Machine-learning estimates, not calculations

1. Si, interstitial Ga with charge 0, diamond-cubic: ML-estimated r2SCAN hopping barrier for long-range diffusion 1.17 eV
2. SiC [P63mc], F migration by the vacancy mechanism, 4H, on C's site, paired with a vacancy of C, charge +1: ML-r2SCAN activation energy for migration 3.71 eV
3. GaSb [F-43m], interstitial Pd atom in the +1 charge state, zinc-blende: ML-r2SCAN migration enthalpy 0.2 eV
4. HfO2 [P21/c], Fe_int, q = +2, monoclinic: ML-r2SCAN migration barrier 3.46 eV
5. Al2O3 [C2/m], +2 state of Te atom at an interstitial site, θ-phase: ML-estimated r2SCAN migration barrier 0.99 eV